InMgCu4ZnAl (P4/mmm); ML-DFT (r2SCAN); second-order elastic constant C13: 98 GPa
ZnBi₂Ca₂ (C2/m); ML-DFT (r2SCAN); second-order elastic constant C13: 22 GPa
Bi₂Sr₃O₆ (I4/mmm); ML-DFT (r2SCAN); second-order elastic constant C13: 37 GPa
Ga₃AgFe₂ (P4/mmm); ML-DFT (r2SCAN); second-order elastic constant C13: 90 GPa
La₆As₃YO₂ (C2/m); ML-r2SCAN+rVV10; second-order elastic constant C13: 45 GPa
HfEu₃Ca₆P₈ (P2₁/m); ML-DFT (r2SCAN); second-order elastic constant C13: 32 GPa
RhIr₃Hf₂ (R3̄m); ML-DFT (r2SCAN); second-order elastic constant C13: 170 GPa
CoLiS₂ (R3̄m); ML-DFT (r2SCAN); second-order elastic constant C13: 36 GPa
AlSc₄Y₅ (P4/mmm); ML-DFT (r2SCAN); second-order elastic constant C13: 38 GPa
Hf₂GeAsTe₂ (P4̄m2); ML-r2SCAN+rVV10; second-order elastic constant C13: 19 GPa
Sc₂S₃ (scandium(III) sulfide) (I4₁md); ML-r2SCAN+rVV10; second-order elastic constant C13: 41 GPa
LaGeSi2 (Cmcm); ML-DFT (r2SCAN); second-order elastic constant C13: 55 GPa